Machine-learning estimates, not calculations

With ML-predicted HSE06, we obtain for interstitial Ag atoms in the +2 charge state in ZrO2 (P42/nmc) (tetragonal) a migration barrier of 1.95 eV. Calculations on substitutional Ta on the N sublattice diffusing with a N vacancy in rock-salt TiN with ML-estimated r2SCAN yield a kinetic barrier to long-range diffusion of 3.92 eV. Calculations on B_i with charge -1 in ZnO (P63mc) (wurtzite) with estimated HSE06 yield a migration enthalpy of 1.44 eV. Calculations on C(i)^-2 in SiGe (ordered zinc-blende) with ML-estimated r2SCAN yield a migration barrier of 0.77 eV. With ML-estimated r2SCAN, we obtain for the -2 state of Cr_Si–V_Si pair in 4H-SiC a kinetic barrier to long-range diffusion of 3.87 eV. With ML-estimated r2SCAN, we obtain for O-site C with an adjacent O vacancy in charge state +2 in θ-Al2O3 an energy barrier for diffusion (excluding formation) of 2.87 eV. Calculations on Ta_Cd–V_Cd pair in charge state +1 in CdTe (zinc-blende) with surrogate HSE06 yield a hopping barrier for long-range diffusion of 1.6 eV. Calculations on the +3 state of diffusing Sc interstitials in GaAs (zinc-blende) with surrogate r2SCAN yield a diffusion barrier of 1.44 eV. With ML-r2SCAN, we obtain for the interstitial S atom in charge state -2 in WSe2 (P63/mmc) (bulk 2H) a migration enthalpy of 1.39 eV. With estimated HSE06, we obtain for the In interstitial carrying total charge +3 in cuprite Cu2O an activation energy for migration of 0.58 eV. With estimated r2SCAN, we obtain for interstitially diffusing B, q = +1 in In2O3 (Ia-3) (bixbyite) an energy barrier for diffusion (excluding formation) of 1.63 eV. With ML-predicted r2SCAN, we obtain for interstitial As, q = +1 in β-Ga2O3 a migration barrier of 0.51 eV. Calculations on the S_O–V_O complex in charge state -2 in BeO (wurtzite) with ML-estimated r2SCAN yield a migration enthalpy of 5.75 eV. Calculations on I_Ti with a neighbouring V_Ti in C54 TiSi2 with ML-r2SCAN yield a long-range migration barrier of 4.02 eV. With surrogate r2SCAN, we obtain for B substituting Si and migrating via a Si vacancy carrying total charge +1 in Si (Fd-3m) (diamond-cubic) a rate-limiting migration barrier of 2.15 eV. With ML-predicted r2SCAN, we obtain for C migration by the interstitial mechanism in ZrSiO4 (I41/amd) (zircon-type, charge +4) a long-range migration barrier of 1.87 eV.